Values estimated by a neural network for real and hypothetical materials

Rb4Ca18Y6OsO31 [P1] | ML-r2SCAN | bulk modulus: 100 GPa
Cs9AsSe3 [Pm-3m] | ML-r²SCAN+rVV10 | bulk modulus: 13.5 GPa
Ca7ThTe16 [Pa-3] | ML-r²SCAN+rVV10 | bulk modulus: 33.7 GPa
Mg2Ni2B2Pd7Rh5 [Pm] | ML-r2SCAN | bulk modulus: 184 GPa
ZnCr3Fe3Rh8 [P-1] | ML-r2SCAN | bulk modulus: 198 GPa
Cu4Ni7Ag7Sb2Au4 [C2/m] | ML-r2SCAN | bulk modulus: 138 GPa
MoCo3Ni3 [I-42m] | ML-LDA | bulk modulus: 267 GPa
NiTiGeO5 [P-1] | ML-r²SCAN+U | bulk modulus: 147 GPa
Mg3Rh4Al [R-3m] | ML-r2SCAN | bulk modulus: 149 GPa
Hf4Ge4Rh2SeS [P4/nmm] | ML-r2SCAN | bulk modulus: 122 GPa
Y2Si3Al3 [Pmmm] | ML-r2SCAN | bulk modulus: 89 GPa
AgMn2InS4 [I-42m] | ML-r2SCAN | bulk modulus: 61 GPa
CrNi5 [Cmmm] | ML-r2SCAN | bulk modulus: 203 GPa
LaIrCu [Imma] | ML-r2SCAN | bulk modulus: 130 GPa
Na4MnZnPdRhN2 [Ama2] | ML-r2SCAN | bulk modulus: 56 GPa
Ca2AlNiHO6 [Pnma] | ML-r²SCAN+rVV10 | bulk modulus: 144 GPa